tetragonal Ga$_4$AuPt$_3$La$_2$ [P$\bar{4}$m2]; ML-r2SCAN; plasma frequency 4.35 eV
orthorhombic AlPd$_2$Si [Cmcm]; ML-HSE06; estimated E$_{gap}$ 0.00 eV